| Compound | Space group | Theory | Permittivity at 633 nm (ε2) |
|---|---|---|---|
| monoclinic Sr14HfGa21RuPt9Au28 | Cm | ML-r²SCAN | 17.0 |
| cubic La6Mg5Ga | F-43m | ML-r²SCAN | 20.8 |